Compound  Space group  Case  Theory  Remark  Result
Y2SiO5(001) (X2 oxyorthosilicate structure)–AgMg(110) interface  -  -  ML-r²SCAN+rVV10  this method failed a lab check  interface separation energy 1.10 J m-2
amorphous Ga0.6Al0.4O1.5 on 4H-SiC  -  -  ML-r²SCAN with hybrid band edges  a learned potential made the glass; this method failed a lab check  band offset CBM(Ga0.6Al0.4O1.5) − CBM(4H-SiC) -0.46 eV
K2Li2ThS4(100) surface  C2/m  -  ML-DFT (r2SCAN)  -  ionization potential (IP) 4.09 eV
Sc3CoC4/Cd2SeTe(001) interface  -  -  ML-DFT (r2SCAN)  -  interfacial energy -0.77 J m-2
Y2PrH2  I4/mmm  (102) surface  ML-DFT (r2SCAN)  -  work function Φ 3.02 eV
LiCuAl  P-62m  -  ML-DFT (r2SCAN)  -  plasma energy 6.19 eV
rhenium (Re)  P6_3/mmc  dilute Ga impurity  ML-DFT (r2SCAN)  -  solution energy relative to the elemental solute 0.36 eV
amorphous Nb69La18Mg13 oxide  -  -  ML-DFT (r2SCAN)  a learned potential made the glass  low-frequency dielectric constant 22.1